crystal & space group & functional & remark & result \\
\hline
ZrCu$_{5}$ deposited on diamond(111) & - & ML-r²SCAN with HSE06 band edges & this method failed a lab check & electron barrier 4.11 eV \\
Sr2Pd6Sn & C2/m & ML-r2SCAN & - & plasma frequency 3.65 eV \\